Surrogate-model predictions

Crystal; Symmetry; Case; Theory; Result
zinc-blende SiGe; F-43m; Ga on Ge's site next to S on Ge's site, an ordered alloy; surrogate HSE06; association energy (energy released on pairing) for Fermi energy at mid-gap 0.67 eV
cubic InP; F-43m, no. 216; pair made of vanadium in an interstitial position and H in an interstitial position; ML-estimated HSE06; association energy (energy released on pairing) for H_i^{•} + vanadium_i^{×} + e⁻ ⇌ (H_i–vanadium_i)^{×} 1.19 eV
rutile SnO2; P42/mnm; Mg on Sn's site next to Si on Sn's site; estimated HSE06; association energy (energy released on pairing) for neutral defects 0.93 eV
CuAu-type InGaAs2; -; pair made of C on the As site and Ba on the In site, an ordered alloy; ML-estimated HSE06; association energy (energy released on pairing) for Ba_In′ + C_As′ ⇌ (Ba_In–C_As)′′ 0.04 eV
diamond cubic Si; -; pair made of a vacancy and Pd at a substitutional site; ML-estimated HSE06; association energy (energy released on pairing) for Pd_Si′ + V_Si′ ⇌ (Pd_Si–V_Si)′′ 3.11 eV
monoclinic Ga2O3; -; pair made of Y on the Ga site and Hf on the Ga site; ML-predicted HSE06; association energy (energy released on pairing) for Hf_Ga^{•} + Y_Ga^{×} ⇌ (Hf_Ga–Y_Ga)^{•} 0.07 eV
zinc-blende GaAs; F-43m, no. 216; pair made of Sb on the Ga site and O on the As site; ML-estimated HSE06; association energy (energy released on pairing) for O_As′ + Sb_Ga^{••} ⇌ (O_As–Sb_Ga)^{•} 1.66 eV
monoclinic ZrO2; P21/c; Ba on Zr's site next to interstitial H; estimated HSE06; association energy (energy released on pairing) for Ba_Zr′′ + H_i′ ⇌ (Ba_Zr–H_i)′′′ 0.13 eV